1. Ta₂AgTe₄ homobilayer: ML-r2SCAN+rVV10 (remark: this method failed a lab check) work of adhesion 0.422 J m⁻²